Crystal	Space group	System	Method	Result
In$_{11}$YP$_{12}$	Cmc2$_{1}$	-	ML-r2SCAN+rVV10	average LTC at 300 K excluding isotope scattering, from r2SCAN Boltzmann transport calculations 22.0 W/m·K
cadmium selenide	R3m	calculated at 300 K	ML-r2SCAN	κ$_{L}$ (isotopically pure) 5.6 W/m·K
V$_{2}$SrO$_{5}$	Pmmn	calculated at 300 K	ML-r2SCAN+U	κ$_{L}$ (isotopically pure) 7.4 W/m·K
Gd4Mg3NiO10	P3221	at 300 K	ML-r2SCAN+U	κ$_{L}$ (isotopically pure) 2.17 W/m·K